Output of a DFT surrogate for real and hypothetical materials.

Calculations on monoclinic Nb2O5(111) on top of hexagonal MoTe2(0001), fit 2 with ML-r2SCAN+rVV10 yield an interface dipole potential of 0.36 eV.

With ML-r2SCAN+rVV10, we obtain for Fm-3m Pt(110) on I-42m Cu2CdSnS4(001) an interface dipole potential of 0.73 eV.